Estimates for ideal, clean interfaces

hexagonal PtSn(10-11) deposited on cubic Na(100) was studied in ML-r2SCAN+rVV10, where its work of separation W_sep equals 1.79 J/m². Within ML-r2SCAN+rVV10, cubic Nb3Au(110) deposited on monoclinic SrAl4O7(001) (remark: this method failed a lab check: work of separation) is found to have a work of separation W_sep of 2.34 J/m². cubic LaSn3(110) deposited on orthorhombic Sc2Te3(001) was studied in ML-r2SCAN+rVV10 (remark: this method failed a lab check: work of separation), where its work of separation W_sep equals 0.88 J/m². cubic Ag(110) deposited on cubic MgCu2(111) was studied in ML-r2SCAN+rVV10, where its work of separation W_sep equals 2.41 J/m². orthorhombic SrY2O4(100) deposited on trigonal Er2O2Se(0001) was studied in ML-r2SCAN+rVV10, where its work of separation W_sep equals 0.82 J/m². Within ML-r2SCAN+rVV10, tetragonal ZnSb2O6(101) deposited on rhombohedral FeBO3(10-11) is found to have a work of separation W_sep of 1.62 J/m². tetragonal V3B2(201) deposited on cubic YAg(110) was studied in ML-r2SCAN+rVV10, where its work of separation W_sep equals 3 J/m². cubic NiMnSb(100) deposited on hexagonal BaAgP(10-10) was studied in ML-r2SCAN+rVV10 (remark: this method failed a lab check: work of separation), where its work of separation W_sep equals 1.66 J/m². Within ML-r2SCAN+rVV10, cubic Ir(100) deposited on orthorhombic Bi2Al4O9(100) (remark: this method failed a lab check: work of separation) is found to have a work of separation W_sep of 0.74 J/m². tetragonal Mo3B2(100) deposited on tetragonal Cu2HgSiTe4(001) was studied in ML-r2SCAN+rVV10 (remark: this method failed a lab check: work of separation), where its work of separation W_sep equals 2.61 J/m². trigonal CaMg2Bi2(0001) deposited on cubic Ge(111) was studied in ML-r2SCAN+rVV10, where its work of separation W_sep equals 1.21 J/m². baddeleyite-type ZrO2(111) with a CuZn(110) overlayer was studied in ML-r2SCAN+rVV10 (remark: this method failed a lab check: a work of adhesion's change between two substrates), where its work of separation W_sep equals 0.9 J/m². Within ML-r2SCAN+rVV10, cubic CoSi(100) deposited on trigonal Ta2N(0001) is found to have a work of separation W_sep of 4.86 J/m². Within ML-r2SCAN+rVV10, cubic BaF2(111) deposited on rhombohedral TlErS2(0001) is found to have a work of separation W_sep of 0.2 J/m². trigonal SrMg2Sb2(10-11) deposited on rhombohedral KLaTe2(01-12) was studied in ML-r2SCAN+rVV10, where its work of separation W_sep equals 0.36 J/m². cubic Co2MnGa(110) deposited on hexagonal Zr5Al3C(10-10) was studied in ML-r2SCAN+rVV10, where its work of separation W_sep equals 3.69 J/m². Within ML-r2SCAN+rVV10, Fm-3m Th(111) on Cmcm BaPd(111) is found to have a work of separation W_sep of 1.81 J/m². cubic TbZn(110) deposited on cubic GaN(110) was studied in ML-r2SCAN+rVV10 (remark: this method failed a lab check: work of separation), where its work of separation W_sep equals 2.46 J/m². hexagonal YSi2(10-11) deposited on cubic SrZrO3(100) was studied in ML-r2SCAN+rVV10 (remark: this method failed a lab check: work of separation), where its work of separation W_sep equals 0.96 J/m². Within ML-r2SCAN+rVV10, cubic Si(111) deposited on orthorhombic BaPdS2(010) is found to have a work of separation W_sep of 1.3 J/m². orthorhombic Ba3P4(110) deposited on rhombohedral BaTiO3(11-20) was studied in ML-r2SCAN+rVV10, where its work of separation W_sep equals 1.01 J/m². tetragonal BaWO4(001) deposited on trigonal SrMg2Sb2(0001) was studied in ML-r2SCAN+rVV10, where its work of separation W_sep equals 0.67 J/m². Within ML-r2SCAN+rVV10, F-43m GaSb(100) on Fm-3m ZrO2(111) is found to have a work of separation W_sep of 0.66 J/m². Within ML-r2SCAN+rVV10, I4/m Ti4O5(101) on Fm-3m PrH2(111) is found to have a work of separation W_sep of 2.33 J/m². cubic FeRh(110) deposited on cubic LuMg(110) was studied in ML-r2SCAN+rVV10, where its work of separation W_sep equals 3.21 J/m². orthorhombic PtSi(101) deposited on cubic Rh(100) was studied in ML-r2SCAN+rVV10, where its work of separation W_sep equals 4.05 J/m². Within ML-r2SCAN+rVV10, Ba(110) on Re-ended ReB2(0001) (rhenium diboride structure) (remark: this method has passed no lab check, and failed one on pairs that react) is found to have a work of separation W_sep of 2.11 J/m². Within ML-r2SCAN+rVV10, B-terminated VB2(0001) with a K(110) overlayer (remark: this method has passed no lab check, and failed one on pairs that react) is found to have a work of separation W_sep of 1.62 J/m². Within ML-r2SCAN+rVV10, tetragonal Zr5Te4(100) deposited on hexagonal Ta2GaC(0001) is found to have a work of separation W_sep of 2.06 J/m². Within ML-r2SCAN+rVV10, P63/mmc Ti2AlC(0001) on Im-3m K(100) is found to have a work of separation W_sep of 0.8 J/m². Within ML-r2SCAN+rVV10, tetragonal Zr2Ni(101) deposited on trigonal SiTe2(0001) is found to have a work of separation W_sep of 3.03 J/m². Within ML-r2SCAN+rVV10, tetragonal In(101) deposited on rhombohedral MgCN2(11-20) (remark: this method failed a lab check: work of separation) is found to have a work of separation W_sep of 0.41 J/m².